amorphous Si42Ir31Ba27 oxynitride with 33% N / ML-r2SCAN (remark: a learned potential made the glass) / zero-frequency dielectric constant 12
Y₀.₅La₀.₅InO₃–Y₀.₅La₀.₅ScO₃ heterointerface (substrate: K₀.₅Na₀.₅NbO₃(001)) / an ML model of a dielectric-dependent hybrid with spin–orbit coupling (remark: this method failed a lab check) / valence band offset (first layer relative to the second layer) 0.2 eV
YLu₇Gd₈O₂₄ (space group P-1, no. 2) / ML-r2SCAN / hole effective mass m_h* 4 mₑ
TlCrSnS3 (space group P21/m) / ML-r2SCAN / m_e* 1.0 mₑ
FeNi8 (space group I4/mmm), (301) surface / ML-RPBE / RPBE adsorption energy of N 0.1 eV
amorphous Si₀.₇₂Zr₀.₂₈OxNy (N/(N+O) = 0.85) / ML-r2SCAN (remark: a learned potential made the glass) / zero-frequency dielectric constant 13
Ca2DyNbO6 (space group P21/c), at 300 K / ML-r2SCAN / κ_lat without phonon-isotope scattering 2.8 W m-1 K-1
GaRb₃Se₃ (space group C2/m, no. 12), point defect v_Rb, under the most favorable growth conditions for the defect / ML-r2SCAN+rVV10 with HSE06 band edges (remark: further charges may be stable) / defect formation enthalpy with the Fermi energy at midgap 0.3 eV
largely disordered Ta₃Al/a-ZrO₂ gate stack / ML-r2SCAN (remark: a learned potential made the glass; this method failed a lab check) / effective work function 3.7 eV
Zn₅Zr₃ (space group Cmcm, no. 63) / ML-r2SCAN / r2SCAN plasma frequency 2.8 eV
ZnSnMgOx glass (Zn:Sn:Mg = 79:11:10) / ML-r2SCAN+rVV10 (remark: a learned potential made the glass) / energy of formation -1.7 eV atom⁻¹
AlSiTe₂ (space group P2/c, no. 13) / ML-r2SCAN+U / compression modulus 19 GPa
Y-doped Cu at 750 K / ML-r2SCAN / Gibbs energy of GB segregation -1.4 eV
AlAc₃Se₆ (space group Cmc2₁, no. 36) / ML-r2SCAN+rVV10 / estimated band gap 2.5 eV
VNa₃O₃Te (space group P2₁/m, no. 11), point defect Va_Na / ML-r2SCAN with HSE06 band edges (remark: further charges may be stable) / acceptor ionization energy (0/-) 0.6 eV
RuGa3 (space group Pc) / ML-r2SCAN / isotopically pure average lattice thermal conductivity at room temperature (r2SCAN, BTE) 4 W m-1 K-1